Approximate values: calculated results with some random noise added.

The segregation energy (from the interior of AlAs) obtained with approximate r2SCAN for interfacial As-site Se in the AlAs/GaAs(001) heterostructure (incorporated dose: 1.56x10^14 at/cm2) is about 0.07 eV.
Estimated segregation energy (from the interior of AlAs) for Sn incorporated on Al or Ga sites at the AlAs/GaAs(001) heterojunction interface (incorporated dose: 0.78x10^14 at/cm2) (approximate r2SCAN): about 0.0 eV.
Our approximate r2SCAN estimate of the segregation energy (from the interior of InP) for Ga incorporated on Al or In sites at the In0.5Al0.5As/InP(001) heterojunction interface (incorporated dose: 0.72x10^14 at/cm2) is about -0.11 eV.
Density functional theory with approximate r2SCAN puts the segregation energy (from the interior of Si) for substitutional Al on Ge or Si sites at the Si/Si0.75Ge0.25(001) heterointerface (incorporated dose: 1.66x10^14 at/cm2) (remark: the alloy is an ordered stand-in) at -0.2 eV.
According to approximate r2SCAN, the segregation energy (from the interior of GaAs) for S incorporated on As or P sites at the In0.5Ga0.5P/GaAs(001) heterojunction interface (incorporated dose: 1.56x10^14 at/cm2) equals about -0.15 eV.
The approximate r2SCAN result for the segregation energy (from the interior of Si0.75Ge0.25) of F as an interstitial at the interface of Si0.75Ge0.25 on Si(001) (0.84×10¹⁴ per cm²) (remark: the alloy is an ordered stand-in) is about -0.03 eV.
Within approximate HSE06, the segregation energy (from the interior of In0.5Al0.5As) for interstitial H at the In0.5Al0.5As/In0.5Ga0.5As(001) interface (incorporated dose: 1.44x10^14 at/cm2) comes to about -0.16 eV.
Evaluating the segregation energy (from the interior of Al0.5Ga0.5As) for Mn incorporated on Al or Ga sites at the Al0.5Ga0.5As/GaAs(001) heterojunction interface (incorporated dose: 1.56x10^14 at/cm2) with approximate r2SCAN gives about -0.02 eV.
At the approximate HSE06 level, the segregation energy (from the interior of Si0.75Ge0.25) for Te in place of Ge or Si at the interface of Si0.75Ge0.25 on Si(001) (1.69×10¹⁴ per cm²) (remark: the alloy is an ordered stand-in) is about 0.04 eV.
Here the segregation energy (from the interior of GaAs) for Cu as an interstitial at the interface of Al0.25Ga0.75As on GaAs(001) (0.78×10¹⁴ per cm²) is given by approximate r2SCAN as about -0.14 eV.
